Learned estimates of DFT results for possibly hypothetical materials.

[ML-r2SCAN meta-GGA] RhCsSe2 in C2/m, no. 12: cohesive energy Ec = 3.67 eV per atom